Estimates, from a fitted model

Columns: ML-estimated high-frequency dielectric constant; ML-estimated band-gap energy [eV]; ML-estimated Debye temperature [kelvins]
TbMnN3, 10, 1.0, 461
Y6CdHg3S13, 5.9, 2.1, 229
CoIn2O4, 4.1, 2.3, 421
Ge2Sb2Te4S, 32, 0.65, 189
ClS3, 4.4, 2.7, 175
Sr2TiGe2O8, 3.2, 4.3, 364
SnCl4 (C2/c), 2.9, 4.6, 135
Zn3As1.49P0.51, 12, 1.0, 281
SrS0.7O0.3, 4.1, 4.0, 316
Cs2MnPt2F10, 2.6, 2.2, 190
Cd0.25Zn0.75Te, 7.2, 2.0, 204
Al0.41In0.05Ga0.378Fe0.162N, 5.0, 2.9, 629
LiCe4NbSiO11, 3.8, 2.8, 417
Al0.95B0.05As, 8, 2.1, 389
MgSi2C2N6, 3.0, 5.7, 554
RbSb5S8 (Pc), 9, 1.7, 189
Cs6TiF10, 2.1, 6.1, 178
Ti2SnO5, 6.0, 2.2, 445
Al2Pt2O7, 5.8, 2.4, 561
KSb3Sn2O12, 3.3, 3.4, 407
Hf0.9Y0.1O1.9, 4.4, 5.8, 456
Sc3In5O12, 4.0, 4.0, 494
Co2S3, 14, 0.52, 454
Pr0.2Y0.8N, 9, 1.6, 530